Surrogate-model predictions

We ran ML-predicted DFT-r2SCAN on As migration by the vacancy mechanism in ZrO2 (space group P42/nmc) (tetragonal, on O's site, paired with a vacancy of O, charge +1) and found that its migration barrier is 2.11 eV.

When Ti diffusing interstitially in zinc monosulfide (space group F-43m, #216) (zinc-blende, q=0) is calculated with estimated DFT-r2SCAN, the migration barrier is 1.12 eV.

We ran estimated DFT-r2SCAN on Sr diffusing interstitially in zirconium(IV) silicate (space group I41/amd, #141) (zircon-type, q=+2) and found that its migration barrier is 0.34 eV.

We ran estimated DFT-HSE06 on Ge diffusing interstitially in boron monoarsenide (space group F-43m, #216) (zinc-blende, q=0) and found that its migration barrier is 1.34 eV.

When C migration by the interstitial mechanism in Si3N4 (space group P63/m) (β-phase, charge +2) is calculated with surrogate DFT-HSE06, the migration barrier is 1.06 eV.

We ran ML-predicted DFT-r2SCAN on Cd migration by the interstitial mechanism in C (space group Fd-3m) (diamond-cubic, charge 0) and found that its migration barrier is 3.6 eV.

When S diffusing interstitially in yttrium sesquioxide (space group Ia-3, #206) (bixbyite, q=-2) is calculated with ML-DFT-r2SCAN, the migration barrier is 1.63 eV.

We ran surrogate DFT-HSE06 on vanadium diffusing interstitially in carborundum (space group F-43m, #216) (3C, q=0) and found that its migration barrier is 2.35 eV.

We ran surrogate DFT-r2SCAN on Sr diffusing interstitially in zinc telluride (space group F-43m, #216) (zinc-blende, q=+2) and found that its migration barrier is 1.3 eV.

We ran surrogate DFT-r2SCAN on C migration by the interstitial mechanism in Y3Al5O12 (space group Ia-3d) (garnet, charge +2) and found that its migration barrier is 1.39 eV.

When W diffusing interstitially in yttrium(III) fluoride (space group Pnma, #62) (orthorhombic, q=+6) is calculated with estimated DFT-r2SCAN, the migration barrier is 2.64 eV.

When Au diffusing interstitially in aluminum(III) oxide (space group R-3c, #167) (corundum, q=+3) is calculated with ML-estimated DFT-HSE06, the migration barrier is 2.86 eV.